# A fitted model's guesses for materials that may not exist

ML-r2SCAN with HSE06's shift run on amorphous Al67B21Si12 oxide (remark: a learned potential made the glass; this method failed a lab check) finished: predicted E_Tauc = 6.17 eV
ML-r2SCAN with HSE06's shift run on amorphous Al47Ti40Cr13 oxide (remark: a learned potential made the glass; this method failed a lab check) finished: predicted E_Tauc = 4.00 eV